Values estimated by a neural network for real and hypothetical materials (not first-principles results):

compound & method & remark & valence band offset Ev(Ba₀.₅Sr₀.₅TiO₃) − Ev(LaScO₃) [eV] \\
\hline
Ba0.5Sr0.5TiO3/LaScO3 on SrZr0.75Sn0.25O3(001) & an ML model of a dielectric-dependent hybrid+SOC & this method failed a lab check & 0.46 \\